Surrogate-model predictions

We ran ML-DFT (r2SCAN) on diffusion of the Fe(Si)-V(Si) complex in Si (q = +2) and found that its migration barrier is 1.42 eV.
We ran ML-estimated hybrid DFT (HSE06) on As on O's site next to interstitial vanadium (V, which isn't a vacancy) in monoclinic HfO2 [P21/c] (remark: shallow levels aren't counted) and found that its transition level above valence band (+4/+2) is 1.67 eV.
When diffusion of the Co(C)-V(C) complex in 3C-SiC (q = +1) is calculated with ML-predicted hybrid DFT (HSE06), the migration barrier is 5.45 eV.
When the N–F complex (N(i)–F(O)) in monoclinic ZrO2 [P21/c, No. 14] is calculated with surrogate hybrid DFT (HSE06) (remark: shallow levels aren't counted), the transition level above valence band (+4/+3) is 0.89 eV.